Machine-learning estimates, not calculations

interface between NiAl(110) and NiGe(210) by estimated r²SCAN+rVV10 (remark: this method has passed no lab check, and failed one on pairs that react) => work of separation 2.29 J/m²